Output of a DFT surrogate for possibly hypothetical materials.

We ran ML-r²SCAN on CaZr2Al (Cmcm) and found that its spectral reflectance R(λ) at 550 nm is 55.2 %.